Estimates, from a fitted model

For each compound: ML-estimated band gap [eV]; ML-estimated volume per atom V₀ [Å³]; ML-estimated high-frequency dielectric constant; ML-estimated highest phonon frequency [cm⁻¹]
Ca4AlB3S10 is 3.5, 21.2, 4.52, 920
Cu0.735Ga0.6532Al0.0568Ge0.285S2 is 2.2, 19.39, 6.3, 450
BaZrSe3 is 1.1, 27.6, 9.2, 260
As2BaMgZn is 1.1, 25.0, 9.7, 280
LiSbP2S6 is 2.4, 22.5, 6.1, 590
Zn0.55S0.69Ga0.31P0.45 is 2.1, 19.89, 7.1, 420
CuCsSe2 is 1.2, 31.1, 5.4, 250
Cs3Bi0.1Sb1.9Br9 is 2.5, 38.1, 4.41, 210
SrHgSiS4 is 3.2, 23.9, 5.3, 550
CaSr5O6 is 5.6, 16.40, 3.48, 390
CH3OF0.7N4.3 is 4.9, 9.85, 2.61, 3600
KHoZnS3 is 3.3, 24.2, 4.68, 340
V3Tl15Nb2Se20 is 1.3, 28.8, 8.3, 350
Pd3Se2S8 is 1.5, 21.7, 8.5, 450
BaPdI3.95Cl0.05O12 is 2.0, 16.61, 3.88, 840
Zn0.85Cu0.15O is 2.8, 11.74, 3.98, 610
EuIn2Si4Ir4 is 0.31, 17.63, 21.0, 460
BaK2GeSe4 is 2.8, 30.7, 4.56, 290
Nb2Rb3AsS11 is 2.0, 26.1, 4.88, 510
CdYSiP3 is 1.7, 21.5, 9.8, 470
SnS1.8Se0.2 (P-3m1) is 2.0, 23.1, 7.1, 340
ZnIn2Se3.23Te0.77 (I-42m) is 1.7, 27.9, 7.0, 220
Fe3Gd6Yb3CO20 is 2.9, 12.48, 4.32, 910
Tm2CuSe4 (Pnma) is 1.3, 24.2, 7.5, 220